| Compound | Space group | Theory | Result |
|---|---|---|---|
| K3Rb3B2Sb2P2 | Cc | ML-r2SCAN+rVV10 | hole effective mass m_h* 2.35 m0 |
| Pr2MgMnO6 | P21/c | ML-r2SCAN+U | hole effective mass m_h* 3.7 m0 |
| InGeSbO6 | P42nm | ML-r2SCAN+U | hole effective mass m_h* 1.70 m0 |
| KNiZr2F11 | C2/m | ML-r2SCAN+U | hole effective mass m_h* 30.4 m0 |
| SrBeO2 | P-4m2 | ML-r²SCAN | hole effective mass m_h* 1.59 m0 |
| K2SnRu2S7 | P21/c | ML-r²SCAN | hole effective mass m_h* 2.93 m0 |
| RbAg3Ni4F12 | P2 | ML-r²SCAN | hole effective mass m_h* 13.6 m0 |
| Co3AlO6 | R3 | ML-r2SCAN+U | hole effective mass m_h* 4.9 m0 |
| Tl3MoF6 | C2/m | ML-r2SCAN+U | hole effective mass m_h* 8.0 m0 |
| LiBNH5 | F-43m | ML-r2SCAN+rVV10 | hole effective mass m_h* 2.51 m0 |
| Cs3Ca2Nb3In4Te20Au6 | P-4 | ML-r2SCAN+rVV10 | hole effective mass m_h* 1.26 m0 |
| Zn2InTaN4 | Pmn21 | ML-r²SCAN | hole effective mass m_h* 1.39 m0 |
| Zn12ZrSi5O24 | P1 | ML-r²SCAN | hole effective mass m_h* 6.1 m0 |
| C10H20O7 | P-1 | ML-r2SCAN+rVV10 | hole effective mass m_h* 12.8 m0 |
| CdCa3O8 | C2/m | ML-r2SCAN+U | hole effective mass m_h* 2.56 m0 |
| Li2ZnHfSe4 | P2/m | ML-r²SCAN | hole effective mass m_h* 0.59 m0 |
| Cu2MgSiSe2S2 | Fmm2 | ML-r²SCAN | hole effective mass m_h* 0.99 m0 |
| Nd3BiO4F4 | Amm2 | ML-r²SCAN | hole effective mass m_h* 2.45 m0 |
| Fe2VO4(AsO4) | Pmmn | ML-r2SCAN+U | hole effective mass m_h* 3.4 m0 |
| K2MnVF6 | Fm-3m | ML-r2SCAN+U | hole effective mass m_h* 19.0 m0 |
| Cs6NbAsF16 | P-6c2 | ML-r²SCAN | hole effective mass m_h* 33 m0 |
| Na3MnCl5 | I4/mcm | ML-r2SCAN+U+rVV10 | hole effective mass m_h* 4.1 m0 |
| Cu4HfSe4 | I-42m | ML-r2SCAN+rVV10 | hole effective mass m_h* 1.46 m0 |
| C2H6P2 | Fdd2 | ML-r2SCAN+rVV10 | hole effective mass m_h* 2.46 m0 |
| Rb3BiP2S8 | P212121 | ML-r2SCAN+rVV10 | hole effective mass m_h* 3.6 m0 |
| CsZnBrCl2 | Pnma | ML-r2SCAN+rVV10 | hole effective mass m_h* 3.01 m0 |
| Cs4Cu2BiAs | Amm2 | ML-HSE06 + SOC | hole effective mass m_h* 1.61 m0 |
| CaTiN2 | Pnma | ML-r²SCAN | hole effective mass m_h* 0.63 m0 |
| Sr2HgTeSeS3 | Cm | ML-HSE06 with spin-orbit coupling where it matters, averaged at 300 K, over all directions | average hole effective mass (HSE06) 0.89 m0 |
| BaSi2S5 | R-3c | ML-r2SCAN+rVV10 | hole effective mass m_h* 1.89 m0 |
| C20H17ClN2O4 | P1 | ML-r2SCAN+rVV10 | hole effective mass m_h* 11.1 m0 |
| Ba(BF4)2 | R-3 | ML-r2SCAN+rVV10 | hole effective mass m_h* 17.3 m0 |